Estimates for ideal, clean interfaces

We ran ML-r2SCAN+rVV10 on orthorhombic YGe3(001)/orthorhombic LaRh(010) and found that its ideal work of separation (W_sep) is 1.79 J/m².

We ran ML-r2SCAN+rVV10 on Pnma Co2Si(101) on R-3m KLaS2(0001) (remark: this method failed a lab check: work of separation) and found that its ideal work of separation (W_sep) is 0.47 J/m².

We ran ML-r2SCAN+rVV10 on Pm-3n V3Sn(100) on Cmc21 Cs2S3(010) (remark: this method failed a lab check: work of separation) and found that its ideal work of separation (W_sep) is 1.96 J/m².

When lead(111) deposited on calcium titanate (100) is calculated with ML-r2SCAN+rVV10 (remark: this method failed a lab check: a work of adhesion's change between two substrates), the separation work is 0.43 J/m².

When cubic PtAl(110)/tungsten(110) [Pm-3n] is calculated with ML-r2SCAN+rVV10, the ideal work of separation (W_sep) is 5.03 J/m².

We ran ML-r2SCAN+rVV10 on cubic PaAs(100)/tetragonal zinc tin phosphide (110) (remark: this method failed a lab check: work of separation) and found that its ideal work of separation (W_sep) is 1.38 J/m².

When monoclinic Ni3Sn4(100)/cubic gallium phosphide (110) is calculated with ML-r2SCAN+rVV10 (remark: this method failed a lab check: work of separation), the ideal work of separation (W_sep) is 2.06 J/m².

We ran ML-r2SCAN+rVV10 on P63mc AlN(0001)A on Pnma SrY2O4(100) and found that its ideal work of separation (W_sep) is 1.29 J/m².

When cubic PtSn2(111)/orthorhombic Sr3As4(010) is calculated with ML-r2SCAN+rVV10 (remark: this method failed a lab check: work of separation), the ideal work of separation (W_sep) is 0.88 J/m².

When rhombohedral KLaO2(0001)/orthorhombic zinc chloride (010) is calculated with ML-r2SCAN+rVV10, the ideal work of separation (W_sep) is 0.3 J/m².

When hexagonal zirconium monotelluride (10-11)/cubic cadmium selenide (110) is calculated with ML-r2SCAN+rVV10 (remark: this method failed a lab check: work of separation), the ideal work of separation (W_sep) is 1.54 J/m².

When CuPd(110) deposited on molybdenum dioxide (−101) is calculated with ML-r2SCAN+rVV10 (remark: this method has passed no lab check, and failed one on pairs that react), the separation work is 1.2 J/m².

When tetragonal copper gallium diselenide (101)/hexagonal SrAs(10-10) is calculated with ML-r2SCAN+rVV10, the ideal work of separation (W_sep) is 1.04 J/m².

When monoclinic Cu6Sn5(001)/orthorhombic indium(I) iodide (001) is calculated with ML-r2SCAN+rVV10 (remark: this method failed a lab check: work of separation), the ideal work of separation (W_sep) is 0.69 J/m².

We ran ML-r2SCAN+rVV10 on rhombohedral barium orthovanadate (0001)/orthorhombic bismuth tantalate (010) and found that its ideal work of separation (W_sep) is 0.71 J/m².

We ran ML-r2SCAN+rVV10 on copper(001) deposited on barium fluoride (111) (remark: this method failed a lab check: a work of adhesion's change between two substrates) and found that its separation work is 0.52 J/m².

When orthorhombic praseodymium scandate (100)/trigonal Rb2PtC2(10-10) is calculated with ML-r2SCAN+rVV10, the ideal work of separation (W_sep) is 0.32 J/m².

When tungsten(110) [Im-3m]/orthorhombic sodium magnesium fluoride (001) is calculated with ML-r2SCAN+rVV10 (remark: this method failed a lab check: work of separation), the ideal work of separation (W_sep) is 0.82 J/m².

We ran ML-r2SCAN+rVV10 on orthorhombic Pd3S(110)/cubic lead telluride (110) (remark: this method failed a lab check: work of separation) and found that its ideal work of separation (W_sep) is 1.77 J/m².

We ran ML-r2SCAN+rVV10 on Pnnm NiSb2(010) on Pna21 ZnSiN2(100) (remark: this method failed a lab check: work of separation) and found that its ideal work of separation (W_sep) is 1.11 J/m².

We ran ML-r2SCAN+rVV10 on strontium(001) deposited on molybdenum disilicide (001) (remark: this method has passed no lab check, and failed one on pairs that react) and found that its separation work is 2.08 J/m².

We ran ML-r2SCAN+rVV10 on hexagonal zirconium(10-10)/cubic indium monotelluride (100) and found that its ideal work of separation (W_sep) is 2.42 J/m².

We ran ML-r2SCAN+rVV10 on cubic TiRu(100)/trigonal magnesium chloride (0001) (remark: this method failed a lab check: work of separation) and found that its ideal work of separation (W_sep) is 0.53 J/m².

When orthorhombic ZrPtGe(101)/hexagonal SrIn2P2(0001) is calculated with ML-r2SCAN+rVV10 (remark: this method failed a lab check: work of separation), the ideal work of separation (W_sep) is 2.07 J/m².